1. Al6Ca3Te2O18 (Fd-3m), Sn_Ca, at the chemical potential limit most favorable to the defect: ML-r²SCAN with HSE06 band edges (remark: further charges may be stable) formation energy with Fermi level at valence band top (charge +2) -3.31 eV
2. NiBaO3 (P6_3/mmc), Se_O, at the chemical potential limit most favorable to the defect: ML-r²SCAN with HSE06 band edges (remark: further charges may be stable) formation energy with Fermi level at valence band top (charge +2) 0.91 eV
3. HfBe3F10 (Cmcm), Hf_Be, at the chemical potential limit most favorable to the defect: ML-r²SCAN with HSE06 band edges (remark: further charges may be stable) formation energy with Fermi level at valence band top (charge +2) -7.70 eV
4. ordered ZnSe0.25Te0.75 (R3m), V_Zn, at the chemical potential limit most favorable to the defect: ML-r²SCAN with HSE06 band edges (remark: further charges may be stable) formation energy with Fermi level at valence band top (charge +2) 2.31 eV
5. Zn2SeO (P-4m2), V_Zn, at the chemical potential limit most favorable to the defect: ML-r²SCAN with HSE06 band edges (remark: further charges may be stable) formation energy with Fermi level at valence band top (charge +2) 2.23 eV
6. CaTe3O8 (C2/c), C_O, at the chemical potential limit most favorable to the defect: ML-r²SCAN with HSE06 band edges (remark: further charges may be stable) formation energy with Fermi level at valence band top (charge +2) 2.96 eV
7. Ni2SiO4 (I4/mmm), Fe on Ni's site, in the growth that favours it most: ML-r²SCAN with HSE06 band edges (remark: further charges may be stable) formation energy with Fermi level at valence band top (charge +2) -1.79 eV
8. Cu2WSe4 (I-42m), interstitial W, in the growth that favours it most: ML-r²SCAN+rVV10 with HSE06 band edges (remark: further charges may be stable) formation energy with Fermi level at valence band top (charge +2) 3.96 eV
9. Ga3ScAs4 (Cm), N_As, at the chemical potential limit most favorable to the defect: ML-r²SCAN with HSE06 band edges (remark: further charges may be stable) formation energy with Fermi level at valence band top (charge +2) 2.58 eV
10. Ag2Hg2SiS5 (P-4), interstitial S, in the growth that favours it most: ML-r²SCAN+rVV10 with HSE06 band edges (remark: further charges may be stable) formation energy with Fermi level at valence band top (charge +2) 0.36 eV
11. BGaAlSb3 (Imm2), Tm on B's site, in the growth that favours it most: ML-r²SCAN+rVV10 with HSE06 band edges (remark: further charges may be stable) formation energy with Fermi level at valence band top (charge +2) 3.20 eV
12. LaAlO3 (C2/m), interstitial O, in the growth that favours it most: ML-r²SCAN with HSE06 band edges (remark: further charges may be stable) formation energy with Fermi level at valence band top (charge +2) 1.19 eV
13. VLuO4 (I4_1/a), Ga_Lu, at the chemical potential limit most favorable to the defect: ML-r²SCAN with HSE06 band edges (remark: further charges may be stable) formation energy with Fermi level at valence band top (charge +2) 0.87 eV
14. ordered Zn0.125Cd0.875Te0.875Se0.125 (P-1), V_Te, at the chemical potential limit most favorable to the defect: ML-r²SCAN+rVV10 with HSE06 band edges (remark: further charges may be stable) formation energy with Fermi level at valence band top (charge +2) 0.25 eV
15. Ba3TiS5 (I4/mcm), Cr on Ti's site, in the growth that favours it most: ML-r²SCAN+rVV10 with HSE06 band edges (remark: further charges may be stable) formation energy with Fermi level at valence band top (charge +2) 0.12 eV
16. Ga2GeSe (I-42d), V_Ge, at the chemical potential limit most favorable to the defect: ML-r²SCAN+rVV10 with HSE06 band edges (remark: further charges may be stable) formation energy with Fermi level at valence band top (charge +2) 1.87 eV
17. Zn2Re2HgMo2S10 (P-1), Zn on Hg's site, in the growth that favours it most: ML-r²SCAN with HSE06 band edges (remark: further charges may be stable) formation energy with Fermi level at valence band top (charge +2) 0.89 eV
18. In3AlP4 (P-43m), P on Al's site, in the growth that favours it most: ML-r²SCAN with HSE06 band edges (remark: further charges may be stable) formation energy with Fermi level at valence band top (charge +2) -0.24 eV
19. BiSb3S6 (R-3m), S_i, at the chemical potential limit most favorable to the defect: ML-r²SCAN+rVV10 with HSE06 band edges (remark: further charges may be stable) formation energy with Fermi level at valence band top (charge +2) 0.23 eV
20. ZnBe3Te4 (P-43m), In_Te, at the chemical potential limit most favorable to the defect: ML-r²SCAN+rVV10 with HSE06 band edges (remark: further charges may be stable) formation energy with Fermi level at valence band top (charge +2) 2.17 eV
21. VBiS4 (I4_1/a), v_S, at the chemical potential limit most favorable to the defect: ML-r²SCAN with HSE06 band edges (remark: further charges may be stable) formation energy with Fermi level at valence band top (charge +2) -0.67 eV
22. SnCdCuNaSe4 (I-4), V_Sn, at the chemical potential limit most favorable to the defect: ML-r²SCAN+rVV10 with HSE06 band edges (remark: further charges may be stable) formation energy with Fermi level at valence band top (charge +2) 1.78 eV
23. CuBaSF (P4/nmm), V_S, at the chemical potential limit most favorable to the defect: ML-r²SCAN with HSE06 band edges (remark: further charges may be stable) formation energy with Fermi level at valence band top (charge +2) 1.06 eV
24. RbHoMo2O8 (Pbcn), Mo on Ho's site, in the growth that favours it most: ML-r²SCAN with HSE06 band edges (remark: further charges may be stable) formation energy with Fermi level at valence band top (charge +2) -3.93 eV